Estimated by a model fitted to DFT

surrogate r2SCAN+rVV10 gives Pnma FeB(110) on R-3m RbLaS2(10-14) (remark: this method failed a lab check: work of separation) a work per unit area to separate the interface into two free surfaces of 0.6 J/m2.

surrogate r2SCAN+rVV10 predicts that ScAlN2 (010) [wurtzite (10-10)] deposited on Ag2BaSnS4 (001) has a work per unit area to separate the interface into two free surfaces of 1.5 J/m2.